# Predictions of a model fitted to DFT for real and hypothetical materials (not calculations)

| Compound | Symmetry | System | Method | Remark | (0/+) level's depth below the conduction band minimum [eV] |
|---|---|---|---|---|---|
| InGaN2 | Pna2_1 | substitutional manganese on the indium site | ML-r²SCAN with HSE06 band edges | further charges may be stable | 0.98 |
| KBH4 | P42/nmc | Be on B's site | ML-DFT-HSE06 | further charges may be stable | 5.59 |